Q: What does ML-DFT (r2SCAN) give for the (331) surface of Mg2Fe6B (Fm-3m)?
A: The workfunction is 4.03 eV.

Task: estimate the ML-HSE06+SOC result for In0.3125Ga0.6875As0.3125Sb0.6875/Al0.0625Ga0.9375As0.3125Sb0.6875 grown on GaSb(001) (remark: this method failed a lab check).
Answer: valence band step from Al0.0625Ga0.9375As0.3125Sb0.6875 to In0.3125Ga0.6875As0.3125Sb0.6875 -0.03 eV

Q: What does ML-DFT (r2SCAN) give for the (0001) facet of W3Pt2Si3 (P6_3/mcm)?
A: The E_surf is 1.79 J m-2.

Task: estimate the ML-DFT (r2SCAN) result for the (11-28) facet of Sn2GeTe (P6_3/mmc).
Answer: workfunction 4.31 eV

Q: What does ML-DFT (r2SCAN) give for Ta2VMo (Fm-3m)?
A: The enthalpy of formation is -0.10 eV atom⁻¹.

Task: estimate the ML-hybrid DFT (HSE06) result for niobium incorporated on the titanium sublattice in strontium orthotitanate (I4/mmm) (remark: further charges may be stable).
Answer: (1+/0) donor level above the valence band 3.50 eV

Task: estimate the ML-r2SCAN+rVV10 with HSE06 band edges result for the Ba2MgWO6(100)/CuGaS2(101) heterojunction.
Answer: valence band step from CuGaS2 to Ba2MgWO6 -1.75 eV

Q: What does ML-DFT (r2SCAN) give for a pair of In_Mg and Mg_In antisite defects in BaMgOIn3 (Cmce) (charge: 0)?
A: The defect formation energy E_form of a closely spaced antisite pair is 0.70 eV.